Predictions of a model fitted to DFT for materials that may not exist.

With ML-r2SCAN, we obtain for Cu₂Y₃Zn₇ (R-3m, No. 166) a vF,rms of 4.79 ×10⁵ m/s. With ML-r2SCAN, we obtain for CaLi₂S₄Th (P2/m, No. 10) a frequency of the most intense IR-active phonon of 182 1/cm.